Surrogate-model predictions

[estimated HSE06] monoclinic HfO2 (P21/c), arsenic atom occupying a hafnium site paired with lutetium substituting for hafnium: energy gain upon As_Hf(+1) + Lu_Hf(-1) → As_Hf–Lu_Hf(0) = 0.45 eV
[estimated r2SCAN] θ-Al2O3, substitutional P on the O sublattice diffusing with a O vacancy with charge +3: energy barrier for diffusion (excluding formation) = 2.3 eV